Estimates, from a fitted model

ML-estimated formation enthalpy [eV per atom]
Mn7 Se3, -0.39
Dy3 Pr1 S6, -2.4
Mg0.25Cu0.75O, -1.3
F16 Na1 Pr1 S3, -2.4
Cl6 Cs2 K1 Yb1, -2.5
GaFe2 (space group Fd-3m), -0.13
In1 Y3, -0.42
Pd0.68In0.32, -0.58
Ag3 Au1 P2, -0.01
Mo1 N3 Na3, -0.47
Rb6Te9Pt4, -0.73
Cl6 K2 Na1 Nd1, -2.4
Ba3 Bi2 Fe12 Ge3 O30, -1.9
BaAsSe3 (space group R-3), -1.1
Na1 O4 P1 Pb1, -2.2
Ag1 Cs1 Se1, -0.8
Cs2 Fe1 Mn2 O11 Pr1, -1.9
Al3 La1 O8 Pb2, -2.8
C1 Pd2, 0.10
F20 Pt3 Rb8, -2.4
As3 Os1, -0.33
NaLiO, -1.7
Pd1 Y1, -0.9
F7 I2 Pt1 Y2, -2.9
H5 Nb1, 0.05
Sn0.9771Ge0.0199Se, -0.44
Co2FeTl, 0.13
B2 Cu2 O5, -1.9
BiS0.13Te0.87I, -0.29
I11 In2 Na5, -1.0
Ce1 Ni2 Zn3, -0.38
Ge1 O3 Tl2, -1.3